* InGaP2/Ta2O5 interface: ML-r2SCAN with hybrid band edges (remark: a learned potential made the glass; this method failed a lab check) conduction band offset ΔEc (positive if lower in InGaP2) 1.2 eV
* a-Al2O3-SiO2-BaO (34.2 mol% Al2O3 and 8.1 mol% BaO, balance SiO2): ML-r2SCAN+rVV10 (remark: a learned potential made the glass) energy of formation from the elements -3.1 eV/atom